Calculated results with some random noise added

We ran approximate hybrid DFT (HSE06) on a complex of C incorporated on the O sublattice and Mg incorporated on the Hf sublattice in ferroelectric orthorhombic hafnium(IV) oxide (remark: the host may rearrange around Mg_Hf(0)) and found that its binding energy (positive if they attract) (between neutral defects) is 6.05 eV.

We ran approximate hybrid DFT (HSE06) on a vacancy of Al next to interstitial H in wurtzite AlN (P63mc) (remark: v_Al can rearrange into a lower defect) and found that its binding energy (positive if they attract) (v_Al(-3) + H_i(+1) → v_Al–H_i(-2)) is 4.3 eV.